Rough figures, taken from calculations and perturbed at random

Formula, Symmetry, System, Functional, Remark, Result
α-Al2O3, -, Hf_Al-N_O pair, approximate HSE06, -, transition level above valence band (-1/-2) 7.96 eV
bulk hexagonal BN, -, one Be atom in place of a host B atom next to a vacancy left by a missing N atom, approximate HSE06, -, ε(0/-1) − E_V 4.78 eV
monoclinic HfO2, P21/c, interstitial F, approximate HSE06, F_i(+1) can rearrange into a lower defect; the host may rearrange around F_i(0); F_i can rearrange into a lower defect, thermodynamic +1/0 level above the valence band 0.31 eV
beta-Ga2O3, -, nearest-neighbor pair of a Ga vacancy and Al in place of one Ga atom, approximate HSE06, the host may rearrange around Al_Ga–v_Ga(-2); Al_Ga–v_Ga can rearrange into a lower defect, thermodynamic charge transition level (-2/-3) from the valence band 2.43 eV
Si2N2O, Cmc21, "extra, interstitial hydrogen atom", approximate HSE06, -, +1/-1 level relative to the VBM 3.8 eV
HfZrO4, Pc, "1NN complex of the Al_Zr substitutional defect with substitutional Ta on the Hf site, an ordered alloy", approximate HSE06, -, position of the 0/-1 level above the VBM 4.34 eV
alpha-SnO, P4/nmm, one Na atom in place of a host Sn atom directly beside In occupying one Sn site, approximate HSE06, -, transition level above valence band (0/-2) 0.11 eV
α-quartz SiO2, -, nearest-neighbour configuration of C on the O sublattice and substitutional As on the Si site, approximate HSE06, As_Si–C_O(+4) may not be converged; As_Si–C_O can rearrange into a lower defect; the host may rearrange around As_Si–C_O(+2); the host may rearrange around As_Si–C_O(+4), transition level above valence band (+4/+2) 0.53 eV
anatase TiO2, I41/amd, Mg_Ti-Y_Ti pair, approximate HSE06, the host may rearrange around Mg_Ti–Y_Ti(0), ε(0/-1) − E_V 0.87 eV
bulk 2H-WSe2, -, N_Se-V_W complex, approximate HSE06, N_Se–v_W(0) is lower with its parts further apart, transition level above valence band (0/-1) 0.08 eV
InGaZnO4, P2/m, "Al_Zn-V_O complex, an ordered alloy", approximate HSE06, -, transition level above valence band (+3/+1) 2.46 eV
bixbyite Y2O3, -, Ca on the Y site paired with a Si atom occupying an Y site, approximate HSE06, the host may rearrange around Ca_Y–Si_Y(+2), transition level for +2/+1 relative to the VBM 0.62 eV